Learned estimates of DFT results for materials that may not exist (not first-principles results)

FrICl2 (space group R-3m, rhombohedral) by ML-r2SCAN shifted to the HSE06 gap => photon energy at which the direct absorption coefficient reaches 10 μm⁻¹ 4.4 eV
NaTlHPO3 (space group C2, monoclinic) by ML-r2SCAN+rVV10 shifted to the HSE06 gap => photon energy at which the direct absorption coefficient reaches 10 μm⁻¹ 5.2 eV
manganese protactinium chloride MnPaCl6 (space group P-31m, trigonal) by ML-r2SCAN+U+rVV10 shifted to the HSE06 gap => photon energy at which the direct absorption coefficient reaches 10 μm⁻¹ 5.4 eV
potassium beryllium hydride K2BeH4 (space group Pnma, orthorhombic) by ML-r2SCAN shifted to the HSE06 gap => photon energy at which the direct absorption coefficient reaches 10 μm⁻¹ 6.3 eV
LiAgHPO3 (space group C2, monoclinic) by ML-r2SCAN+rVV10 shifted to the HSE06 gap => photon energy at which the direct absorption coefficient reaches 10 μm⁻¹ 5.9 eV
lanthanum beryllium nitride LaBe3N3 (space group Pm-3n, cubic) by ML-r2SCAN shifted to the HSE06 gap => photon energy at which the direct absorption coefficient reaches 10 μm⁻¹ 3.8 eV
actinium tantalum oxide AcTaO4 (space group C2/c, monoclinic) by ML-r2SCAN shifted to the HSE06 gap => photon energy at which the direct absorption coefficient reaches 10 μm⁻¹ 6.3 eV
GdZn3N3 (space group P63/mmc) by ML-r2SCAN shifted to the HSE06 gap => photon energy at which the direct absorption coefficient reaches 10 μm⁻¹ 3.0 eV
MgZn2O3 (space group Cc) by ML-r2SCAN shifted to the HSE06 gap => photon energy at which the direct absorption coefficient reaches 10 μm⁻¹ 4.2 eV
Ho2Pd2O7 (space group R-3) by ML-r2SCAN shifted to the HSE06 gap => photon energy at which the direct absorption coefficient reaches 10 μm⁻¹ 3.1 eV
PbSrNbN3 (space group C2/c) by ML-r2SCAN shifted to the HSE06 gap => photon energy at which the direct absorption coefficient reaches 10 μm⁻¹ 3.2 eV
Ce3Sb5O12 (space group I-43m, cubic) by ML-r2SCAN shifted to the HSE06 gap => photon energy at which the direct absorption coefficient reaches 10 μm⁻¹ 4.1 eV
K4TiSiBi4S12 (space group C2/m, monoclinic) by ML-r2SCAN shifted to the HSE06 gap => photon energy at which the direct absorption coefficient reaches 10 μm⁻¹ 2.6 eV
C4H6HgN8Te2 (space group P2_1/c, monoclinic) by ML-r2SCAN+rVV10 shifted to the HSE06 gap => photon energy at which the direct absorption coefficient reaches 10 μm⁻¹ 3.7 eV
K4BrI3 (space group Cmmm, orthorhombic) by ML-r2SCAN+rVV10 shifted to the HSE06 gap => photon energy at which the direct absorption coefficient reaches 10 μm⁻¹ 5.9 eV
Ag3RuBr2F6 (space group C2/m, monoclinic) by ML-r2SCAN shifted to the HSE06 gap => photon energy at which the direct absorption coefficient reaches 10 μm⁻¹ 1.4 eV
Ba5CuBTe2S5 (space group Cc) by ML-r2SCAN shifted to the HSE06 gap => photon energy at which the direct absorption coefficient reaches 10 μm⁻¹ 3.2 eV
silver lead indium fluoride AgPbInF6 (space group P4_2nm, tetragonal) by ML-r2SCAN shifted to the HSE06 gap => photon energy at which the direct absorption coefficient reaches 10 μm⁻¹ 5.4 eV
C13H17FO3Se (space group P21) by ML-r2SCAN+rVV10 shifted to the HSE06 gap => photon energy at which the direct absorption coefficient reaches 10 μm⁻¹ 5.0 eV
Ba2Ra3Ti5In5F30 (space group P21) by ML-r2SCAN+U shifted to the HSE06 gap => photon energy at which the direct absorption coefficient reaches 10 μm⁻¹ 3.7 eV
rubidium potassium protactinium chloride RbKPaCl6 (space group P-31c, trigonal) by ML-r2SCAN+rVV10 shifted to the HSE06 gap => photon energy at which the direct absorption coefficient reaches 10 μm⁻¹ 6.4 eV
potassium tantalum tungsten oxide KTaWO6 (space group P-31c, trigonal) by ML-r2SCAN shifted to the HSE06 gap => photon energy at which the direct absorption coefficient reaches 10 μm⁻¹ 5.1 eV
Yb3Al5O12 (space group P1) by ML-r2SCAN shifted to the HSE06 gap => photon energy at which the direct absorption coefficient reaches 10 μm⁻¹ 5.3 eV
scandium gallium iridium oxide ScGaIrO6 (space group P-31c, trigonal) by ML-r2SCAN shifted to the HSE06 gap => photon energy at which the direct absorption coefficient reaches 10 μm⁻¹ 1.9 eV
tungsten niobium oxide WNb2O8 (space group P4_2/n, tetragonal) by ML-r2SCAN+rVV10 shifted to the HSE06 gap => photon energy at which the direct absorption coefficient reaches 10 μm⁻¹ 4.6 eV
Ca2(OH)2IBr (space group Cm) by ML-r2SCAN shifted to the HSE06 gap => photon energy at which the direct absorption coefficient reaches 10 μm⁻¹ 6.1 eV
C26H48N2O4 (space group P-1) by ML-r2SCAN+rVV10 shifted to the HSE06 gap => photon energy at which the direct absorption coefficient reaches 10 μm⁻¹ 5.7 eV
Cs5Zn8CdB3Cl6O13 (space group P2_1/c, monoclinic) by ML-r2SCAN shifted to the HSE06 gap => photon energy at which the direct absorption coefficient reaches 10 μm⁻¹ 6.1 eV
Cr4O5Cl3 (space group P1, triclinic) by ML-r2SCAN+U shifted to the HSE06 gap => photon energy at which the direct absorption coefficient reaches 10 μm⁻¹ 2.5 eV
C24H20OsN10Mn2 (space group P-1, triclinic) by ML-r2SCAN+rVV10 shifted to the HSE06 gap => photon energy at which the direct absorption coefficient reaches 10 μm⁻¹ 4.0 eV
RbCaSbBr6 (space group P312, trigonal) by ML-r2SCAN+rVV10 shifted to the HSE06 gap => photon energy at which the direct absorption coefficient reaches 10 μm⁻¹ 3.9 eV